Surrogate-model predictions for possibly hypothetical materials (not simulated directly)

## a-HfO$_2$-Ta$_2$O$_5$-TiO$_2$ (21.6 mol% TiO$_2$ and 13.6 mol% Ta$_2$O$_5$, balance HfO$_2$)
ML-r2SCAN+rVV10 results
remark: a learned potential made the glass
E: 130 GPa